# Predictions of a model fitted to DFT (not calculations)

ML-r²SCAN on a learned potential's paths predicts that vacancy-mediated gold self-diffusion in InAuN2 (space group Pna21, No. 33) (ion charge: 3, path: the easiest) has a diffusion energy barrier of 1.28 eV.
ML-r²SCAN+D4 gives the (111) surface of NaPdPS4 (space group I4/mcm) a surface formation energy of 0.22 J/m^2.
ML-r²SCAN+rVV10 gives cubic GaP (110) covered by orthorhombic GeSe (100) (remark: this method failed a lab check) an interface separation energy of 0.46 J/m^2.
ML-r2SCAN gives Ba2PbSCl4O4 (space group Pnma) an effective mass of electrons of 3.0 mₑ.
ML-r²SCAN+rVV10 predicts that Fm-3m ZrO2(111) on P-42m AgAl5Se8(001) (remark: this method failed a lab check) has an interface separation energy of 0.40 J/m^2.
ML-r2SCAN predicts that ScIn4GaAg6 (space group P63/mmc, No. 194) has an ωp of 4.90 eV.
ML-r²SCAN+U predicts that CaCr4(VO4)4 (space group P1) has a hole mass of 8.7 mₑ.
ML-r²SCAN+rVV10 gives GdBi17As6Se17S (space group P1) a shear modulus G of 18.2 GPa.
ML-r2SCAN predicts that Al5Si (space group Cmmm) has an intrinsic resistivity at 300 K of 4.7 micro-ohm cm.
ML-HSE06 predicts that O22H46N6S2 (space group P-1, No. 2) has an estimated band-gap energy of 6.79 eV.
ML-HSE06 gives Ce2CuAgSn2S8 (space group P-3m1, No. 164) an estimated band-gap energy of 0.11 eV.
ML-r2SCAN gives TaB2 on c-BN(110) an areal energy density of the interface of 3.74 J/m^2.
ML-HSE06 predicts that SnV4O12 (space group C2) has an estimated band-gap energy of 4.08 eV.
ML-r2SCAN gives Ca7As6 (space group Pnma) a formation enthalpy of -1.33 eV/atom.
ML-r2SCAN predicts that amorphous Si68Al27Ge5 oxide (remark: a learned potential made the glass) has a static k value of 4.61.
ML-r2SCAN gives Zn3GaAsO3 (space group Pmm2) (temperature: 300) an average lattice thermal conductivity κL at 300 K without isotope scattering (Boltzmann transport equation, r2SCAN) of 14.2 W/(m·K).
ML-r²SCAN+rVV10 gives a CoAl (110)/In2O3 (01−12) (corundum type) stack (remark: this method failed a lab check) a work of interfacial separation per unit area of 2.19 J/m^2.
ML-r²SCAN+rVV10 with HSE06 band edges predicts that Fm-3m Au(111) on Fm-3m Rb2SnCl6(110) (remark: this method failed a lab check) has a Schottky barrier to the conduction band of 0.44 eV.
ML-r²SCAN+rVV10 gives ζ-Fe2N-type W2C (010) covered by tetragonal Ta2Ni (211), fit 3 (remark: this method failed a lab check) an interface separation energy of 5.81 J/m^2.
ML-r2SCAN gives a single tin impurity atom in Ru (space group P63/mmc, No. 194) a heat of solution with respect to the pure elemental solute of 0.83 eV.
ML-HSE06 + SOC gives In0.75Ga0.25As0.4375P0.5625/Al0.4375Ga0.5625P0.1875Sb0.8125 on In0.75Al0.25As(001) (remark: this method failed a lab check) a VBO (first layer relative to the second layer) of -0.48 eV.
ML-r²SCAN+rVV10 gives ML SnS2 contacted by TiN (100) an unrelaxed W_sep of 1.21 J/m^2.
ML-r²SCAN+U predicts that a neutral oxygen vacancy in Ta3O5 (space group P2/c, No. 13) (at the O-rich extreme) has a defect formation energy of 5.77 eV.
an ML model of a dielectric-dependent hybrid + SOC predicts that BaTiO3/Ca0.5Pb0.5Sn0.5Ti0.5O3 on PbTi0.5Ge0.5O3(001) (remark: this method failed a lab check) has a CBO (second layer relative to the first layer) of 1.17 eV.